Neural-network predictions for known or invented materials.

| Formula | Space group | System | Method | Remark | Result |
|---|---|---|---|---|---|
| SiGe (Ge fraction 0.84375)/Si heterostructure, strained to Ge (001) | - | - | ML-HSE06 + spin-orbit coupling | this method failed a lab check | hole barrier from Si0.15625Ge0.84375 into Si 0.42 eV |
| ordered Rb1.5K0.5RuO4 | P-3m1 | - | ML-DFT-r2SCAN | - | effective mass of holes 21.4 mₑ |
| (100)-oriented Ac3InO surface | Pm-3m | - | ML-r2SCAN+rVV10 | - | WF 2.73 eV |
| TaN(100)/1L MoSSe (S side down) contact | - | - | ML-r2SCAN+rVV10 | - | unrelaxed separation energy per unit area 1.75 J/m^2 |
| (021)-oriented HfAl2C6 surface | C222 | - | ML-DFT-r2SCAN | - | surface energy per unit area 1.17 J/m^2 |
| Ra2Sr2MgCd4P6 | Ibam | - | ML-DFT-HSE06 | - | clamped-ion dielectric permittivity ε(∞) 8.6 |
| melt-quenched amorphous NaOxNy (O:N = 85:15) | - | - | ML-r2SCAN+rVV10 | a learned potential made the glass | ΔE_f -1.21 eV atom⁻¹ |
| melt-quenched amorphous Ba0.32Mg0.11P0.2S0.37 | - | - | ML-DFT-r2SCAN | a learned potential made the glass | ε_s 15.1 |
| ScAlCO(01-12) (R-3m) on top of HfO2(101) (P42/nmc) | - | - | ML-r2SCAN+rVV10 with HSE06 band edges | - | hole barrier from ScAlCO into HfO2 4.23 eV |
| MoN/InP(001) | - | - | ML-DFT-r2SCAN | - | energy per unit interface area -2.30 J/m^2 |
| Ba2ScTa3Nb2WSe3 | Imma | - | ML-DFT-HSE06 | - | predicted energy band gap 0.00 eV |
| Al2TiO5 | C2/c | - | ML-DFT-r2SCAN | - | ΔH_f -3.28 eV atom⁻¹ |
| SrCu2GeTe4 | I-42m | - | ML-r2SCAN+rVV10 | - | predicted energy band gap 0.05 eV |
| In0.125Al0.75Ga0.125N/GaN heterostructure, strained to GaN (10−10) | - | - | ML-HSE06 + spin-orbit coupling | this method failed a lab check | hole barrier from In0.125Al0.75Ga0.125N into GaN -0.36 eV |
| amorphous Al45Si44Zr11 oxynitride with 9% N | - | - | ML-r2SCAN+rVV10 | a learned potential made the glass | Young's modulus 114 GPa |
| β-(In0.125Ga0.875)2O3/β-(Al0.375Ga0.625)2O3 heterostructure, strained to β-Al0.75In0.5Ga0.75O3 (001) | - | - | an ML model of a dielectric-dependent hybrid + spin-orbit coupling | this method failed a lab check | electron barrier from β-In0.25Ga1.75O3 into β-Al0.75Ga1.25O3 0.70 eV |
| melt-quenched amorphous Ge0.38Te0.56Se0.06 | - | - | ML-r2SCAN with HSE06's shift | a learned potential made the glass; this method failed a lab check | predicted band gap energy by the Tauc method 0.46 eV |
| AuPd3Ag2Zn | Cmmm | (010) surface | ML-DFT-r2SCAN | - | WF 4.73 eV |
| Ca4BiSb3 | P3m1 | Sb_Ca–Ca_Sb double antisite, charge: 0 | ML-DFT-r2SCAN | - | energy cost of swapping two nearby atoms 3.70 eV |
| Ca2Au3Mg6 | P-62m | - | ML-DFT-r2SCAN | - | K_0 49.3 GPa |
| Rb2LaPuTe4 | P2/m | - | ML-r2SCAN+rVV10 | - | average electron effective mass 15.3 mₑ |
| (10-14)-oriented ZrMg6Al2 surface | R-3m | - | ML-r2SCAN+rVV10 | - | surface energy per unit area 1.05 J/m^2 |
| melt-quenched amorphous Ta0.74Ga0.13Ba0.13O2.175 | - | - | ML-r2SCAN+rVV10 | a learned potential made the glass | Young's modulus 81 GPa |
| crystalline OsN deposited on a-ZrO2 | - | - | ML-DFT-r2SCAN | a learned potential made the glass; this method failed a lab check | Φ_m,eff 4.43 eV |